Task: estimate the ML-r2SCAN+rVV10 result for glassy Ge8Sb17Te75 (at.%) (remark: a learned potential made the glass).
Answer: gravimetric density 5.74 g cm⁻³

Task: estimate the ML-r2SCAN+rVV10 result for glassy Hf0.59Si0.41O1.41N0.4 (remark: a learned potential made the glass).
Answer: gravimetric density 6.84 g cm⁻³

Task: estimate the ML-r2SCAN+rVV10 result for glassy Si0.54Al0.31Zr0.15O1.36N0.32 (remark: a learned potential made the glass).
Answer: gravimetric density 3.15 g cm⁻³

Task: estimate the ML-r2SCAN+rVV10 result for glassy (SiO2)0.642(La2O3)0.235(SrO)0.123 (remark: a learned potential made the glass).
Answer: gravimetric density 4.37 g cm⁻³

Q: What does ML-r2SCAN+rVV10 give for glassy (Ta2O5)0.55(Al2O3)0.23(Nb2O5)0.22 (remark: a learned potential made the glass)?
A: The gravimetric density is 6.00 g cm⁻³.

Q: What does ML-r2SCAN+rVV10 give for glassy Nb28Ge10Se62 (at.%) (remark: a learned potential made the glass)?
A: The gravimetric density is 4.87 g cm⁻³.

Task: estimate the ML-r2SCAN result for a-Zr39Fe36Nb13Co12 (at.%) (remark: a learned potential made the glass).
Answer: gravimetric density 7.42 g cm⁻³

Q: What does ML-r2SCAN+rVV10 give for glassy As25Te63S12 (at.%) (remark: a learned potential made the glass)?
A: The gravimetric density is 5.20 g cm⁻³.

Task: estimate the ML-r2SCAN result for a-Fe70Si14P16 (at.%) (remark: a learned potential made the glass).
Answer: gravimetric density 6.79 g cm⁻³

Task: estimate the ML-r2SCAN+rVV10 result for amorphous Hf32As30Sn38 (remark: a learned potential made the glass).
Answer: gravimetric density 8.99 g cm⁻³

Task: estimate the ML-r2SCAN+rVV10 result for glassy TiO0.8N0.8 (remark: a learned potential made the glass).
Answer: gravimetric density 4.23 g cm⁻³

Task: estimate the ML-r2SCAN result for glassy Mo55La13N32 (at.%) (remark: a learned potential made the glass).
Answer: gravimetric density 8.25 g cm⁻³

Q: What does ML-r2SCAN+rVV10 give for glassy (Al2O3)0.258(MgO)0.39(GeO2)0.352 (remark: a learned potential made the glass)?
A: The gravimetric density is 3.60 g cm⁻³.

Q: What does ML-r2SCAN give for a-Y71Ti16B13 (at.%) (remark: a learned potential made the glass)?
A: The gravimetric density is 4.40 g cm⁻³.

Task: estimate the ML-r2SCAN+rVV10 result for glassy (Ta2O5)0.329(TiO2)0.571(Bi2O3)0.1 (remark: a learned potential made the glass).
Answer: gravimetric density 6.64 g cm⁻³

Task: estimate the ML-r2SCAN result for a-Pd78B7P15 (at.%) (remark: a learned potential made the glass).
Answer: gravimetric density 8.79 g cm⁻³